Formula	Symmetry	Method	Bulk modulus [GPa]
Sc2Nb4Co9Ge3	P63/mmc	ML-r²SCAN	183
orthorhombic Y6AgS4	Cmcm	ML-r²SCAN	84